Estimated by a model fitted to DFT

C(111) [Fd3̄m] deposited on Sc₂Si₂O₇(110) [C2/m] | ML-r2SCAN+rVV10 | work per unit area to separate the interface into two free surfaces 2.28 J/m2